Estimated by a model fitted to DFT

Ta2B(211) (I4/mcm) covered by HoTe(100) (Fm-3m) by ML-r2SCAN+rVV10 -> work of separation 2.21 J/m²
Nb4AlC3(0001) (P63/mmc) covered by Co2FeSi(100) (Fm-3m) by ML-r2SCAN+rVV10 -> work of separation 5.07 J/m²
BaO2(001) (I4/mmm) covered by SrSe(100) (Fm-3m) by ML-r2SCAN+rVV10 -> work of separation 0.43 J/m²
P63/mmc Os(10-10) on Fm-3m PtSn2(110) by ML-r2SCAN+rVV10 -> work of separation 3 J/m²
ScS(100) (Fm-3m) covered by Mo3Ga(100) (Pm-3n) by ML-r2SCAN+rVV10 -> work of separation 2.01 J/m²
F-43m BP(110) on Fm-3m CaSe(100) by ML-r2SCAN+rVV10 -> work of separation 0.35 J/m²
Sc3InN(100) (Pm-3m) covered by LaTe(100) (Fm-3m) by ML-r2SCAN+rVV10 -> work of separation 1.7 J/m²
TiSi2(111) (C49 type) covered by Pt(111) by ML-r2SCAN+rVV10 (remark: this method has passed no lab check, and failed one on pairs that react) -> work of separation 4.24 J/m²